| Crystal | Theory | Remark | Result |
|---|---|---|---|
| PtGe/InGaP2(110) metal-semiconductor junction | ML-r²SCAN with HSE06 band edges | this method failed a lab check | n-type SBH 1.0 eV |
| MgAs4(100) (P41212) deposited on KPrO2(10-14) (R-3m) | ML-r²SCAN+rVV10 | this method failed a lab check | work of interfacial separation 0.6 J/m^2 |